{"formula": "Sr2NiZn3Ti4", "sg": "P-4m2", "xc": "ML-r²SCAN", "reflectance (550 nm) [%]": 51.8}
{"formula": "Eu2Bi2SeSO4", "sg": "P1, triclinic", "case": "Cr-for-Bi substitution (Cr_Bi)", "xc": "ML-r2SCAN, against HSE06's band edges", "defect's deepest level, from the nearer band edge [eV]": 0.52}
{"formula": "Co2Fe2NiIrGa2", "sg": "P-4m2, tetragonal", "xc": "ML-r²SCAN", "cohesive energy [eV/atom]": 4.78}
{"formula": "tetragonal Ni2B(211) with a monoclinic Nb2O5(111) overlayer", "xc": "ML-r2SCAN+rVV10", "shortest distance across [Å]": 1.66}
{"formula": "K3Li3Ho2F12", "sg": "P1, triclinic", "xc": "ML-HSE06", "remark": "4f levels left out", "estimated least direct gap [eV]": 9.04}
{"formula": "SnGe3As8O27", "sg": "Pca2_1, orthorhombic", "xc": "ML-r2SCANh, of the electrons alone, at long wavelengths", "birefringence": 0.037}
{"formula": "Ni2VPO7", "sg": "P2_1, monoclinic", "xc": "ML-r2SCAN+U", "Young's modulus [GPa]": 151}
{"formula": "Mn3Ga7", "sg": "C2/m, monoclinic", "xc": "ML-r²SCAN", "interband ε2 (0.75 eV)": 55}